Machine-learning estimates, not calculations

Within ML-predicted r²SCAN+rVV10, cubic PtAl (100) on monoclinic Ta2Se3 (10-1) is found to have an interface separation energy of 0.92 J m-2.
AlB2-type ThNi2 (0001) on fcc Co (111) was studied in ML-predicted r²SCAN+rVV10, where its interface separation energy equals 3.94 J m-2.
Within ML-predicted r²SCAN+rVV10, Pd (111)/Ca-terminated CaZrO3 (010) (remark: this method failed a lab check: a work of adhesion's change between two substrates) is found to have a work of interfacial separation per unit area of 1.24 J m-2.
Within ML-predicted r²SCAN+rVV10, cubic FeCo (110) on trigonal SiTe2 (01-11) is found to have an interface separation energy of 2.55 J m-2.
Au(001) on RhSi(001) (FeSi structure) was studied in ML-predicted r²SCAN+rVV10 (remark: this method has passed no lab check, and failed one on pairs that react), where its work of interfacial separation per unit area equals 2.39 J m-2.
Within ML-predicted r²SCAN+rVV10, Pm-3m Ba3SnO(100) on I4/mmm Sr2ZnN2(001) (remark: this method failed a lab check: work of separation) is found to have an interface separation energy of 1.26 J m-2.
cubic VN (100) on orthorhombic SiSe2 (010) was studied in ML-predicted r²SCAN+rVV10 (remark: this method failed a lab check: work of separation), where its interface separation energy equals 0.45 J m-2.
WC-type ZrTe (10-10) on tetragonal AgIn5Se8 (001) was studied in ML-predicted r²SCAN+rVV10 (remark: this method failed a lab check: work of separation), where its interface separation energy equals 0.3 J m-2.